Surrogate-model predictions

## Fm-3m Co2FeAl(110) on Fddd TiSi2(111)
ML-r2SCAN+rVV10 results
ideal work of separation: 3.31 J/m²

## cubic Nb3Ge(111)/cubic Ta(110)
ML-r2SCAN+rVV10 results
ideal work of separation: 4 J/m²